Estimates, from a fitted model

# ML-estimated elastic constant c12 [GPa]; ML-estimated formation enthalpy [eV per atom]; ML-estimated Debye temperature θ_D [K]; ML-estimated thermal conductivity [W/(m K)]
K0.02Rb0.98I, 3.73, -1.71, 108, 1.8
Kr0.96W0.04 (Fm-3m, no. 225), 3.04, -0.76, 76.8, 2.5
ZnHg2, 42.5, -0.01, 125, 37
Zn2C, 51, 0.15, 506, 14
ErCo2B2Au (I4/mmm, no. 139), 111, -0.48, 397, 22
Sr3EuScCu4O10, 95, -2.33, 422, 2.7
Te0.99Re0.01O2, 45.2, -1.10, 236, 2.3
K2SI6, 11.3, -0.64, 118, 0.61
LiBrO3 (P2_13, no. 198), 19.2, -0.73, 328, 1.4
Rb2Mg2(SeO4)3, 30.1, -1.65, 330, 1.8
Pt0.3Cr0.7O2, 230, -1.59, 568, 14
SeS2, 5.2, 0.00, 164, 2.2
FSi2, 29.3, -1.12, 433, 11
Fe0.7Ru0.3O, 129, -1.27, 405, 5.1
Zn5Co, 61, -0.12, 346, 32
NdSb0.72Te1.28, 46.8, -1.36, 217, 9